crystal & symmetry & case & method & result \\
\hline
Mg$_{2}$Y$_{2}$O$_{5}$ & P2$_{1}$/m, No. 11 & (011) face, from the bulk band edges & ML-HSE06 hybrid DFT & ionization potential 6.28 eV \\
Sn2B & Pnnm & (101) surface & ML-r2SCAN meta-GGA & work function 4.32 eV \\